# Properties predicted by machine learning for known or invented materials

Ga13Ge20Sb19Te48 glass (at.%) by ML-r2SCAN+rVV10 (remark: a learned potential made the glass) -> density (d) 5.58 g/cm3
amorphous Zn48Si38Ge14 oxide by ML-r2SCAN+rVV10 (remark: a learned potential made the glass) -> density (d) 3.89 g/cm3
SiO2–B2O3–La2O3 glass (65.8 mol% SiO2, 29.5 mol% B2O3, 4.7 mol% La2O3) by ML-r2SCAN+rVV10 (remark: a learned potential made the glass) -> density (d) 2.42 g/cm3
Fe66B14P11C9 glass (at.%) by ML-r2SCAN meta-GGA (remark: a learned potential made the glass) -> density (d) 6.91 g/cm3
amorphous Zr67Y27Al6 by ML-r2SCAN meta-GGA (remark: a learned potential made the glass) -> density (d) 5.71 g/cm3
amorphous Y56Hf44 oxynitride with 34% N by ML-r2SCAN+rVV10 (remark: a learned potential made the glass) -> density (d) 7.12 g/cm3
Ge29Sb9Te62 glass (at.%) by ML-r2SCAN+rVV10 (remark: a learned potential made the glass) -> density (d) 5.57 g/cm3
amorphous Ge36S28Sb3Te33 by ML-r2SCAN+rVV10 (remark: a learned potential made the glass) -> density (d) 4.52 g/cm3
amorphous Sr49Mg32Si19 oxynitride with 50% N by ML-r2SCAN+rVV10 (remark: a learned potential made the glass) -> density (d) 3.86 g/cm3
amorphous Zr45Ti32Y23 oxide by ML-r2SCAN+rVV10 (remark: a learned potential made the glass) -> density (d) 4.99 g/cm3
amorphous Al41Si39Ca20 oxynitride with 23% N by ML-r2SCAN+rVV10 (remark: a learned potential made the glass) -> density (d) 2.87 g/cm3
amorphous B53Si40Al7 oxide by ML-r2SCAN+rVV10 (remark: a learned potential made the glass) -> density (d) 2.05 g/cm3
Bi2O3–WO3–TeO2 glass (42.9 mol% Bi2O3, 42.9 mol% WO3, 14.3 mol% TeO2) by ML-r2SCAN+rVV10 (remark: a learned potential made the glass) -> density (d) 7.51 g/cm3
Co52Cu11Si17B20 glass (at.%) by ML-r2SCAN meta-GGA (remark: a learned potential made the glass) -> density (d) 7.51 g/cm3
Co77Si8P15 glass (at.%) by ML-r2SCAN meta-GGA (remark: a learned potential made the glass) -> density (d) 7.96 g/cm3
Fe12Si71P17 glass (at.%) by ML-r2SCAN meta-GGA (remark: a learned potential made the glass) -> density (d) 3.78 g/cm3